Surrogate-model predictions

ML-estimated hybrid DFT (HSE06) run on baddeleyite-type hafnium oxide, Na–Sc complex (Na_Hf–Sc_Hf) finished: pair binding energy for Na_Hf• + Sc_Hf′ -> (Na_Hf–Sc_Hf)× (positive if bound) = 0.72 eV